Estimated by a model fitted to DFT

tetragonal zirconium dioxide, Va_Zr-mediated Mg_Zr diffusion, 6- charge state / estimated HSE06 / migration barrier: 2.64 eV
bulk 2H-tungsten diselenide, Au_i migration, 1- charge state / surrogate r²SCAN / migration barrier: 1.06 eV
zinc-blende ZnS, As_i migration, 1+ charge state / ML-estimated HSE06 / migration barrier: 0.74 eV
SiC [P63mc], N migration by the interstitial mechanism, 4H, charge -2 / estimated HSE06 / migration barrier: 2.34 eV
cuprite copper(I) oxide, Zr_i migration, 4+ charge state / estimated HSE06 / migration barrier: 1.03 eV
In2O3 [Ia-3], W migration by the vacancy mechanism, bixbyite, on In's site, paired with a vacancy of In, charge 0 / estimated HSE06 / migration barrier: 3.51 eV
α-quartz germania, interstitial vanadium diffusion, 3+ charge state / estimated HSE06 / migration barrier: 0.89 eV
ZnSe (zinc selenide), Mn_i migration, 1+ charge state / estimated r²SCAN / migration barrier: 0.48 eV
ordered zinc-blende SiGe, Sn_i migration, 1+ charge state / ML-predicted r²SCAN / migration barrier: 1.36 eV
GaP (gallium phosphide), Va_Ga-mediated Sb_Ga diffusion, 1- charge state / ML-estimated HSE06 / migration barrier: 2.42 eV
fluorite-type calcium fluoride, Ta_i migration, 2+ charge state / ML-r²SCAN / migration barrier: 2.2 eV
rhombohedral yttrium oxyfluoride, P_i migration, 1+ charge state / ML-predicted HSE06 / migration barrier: 1.24 eV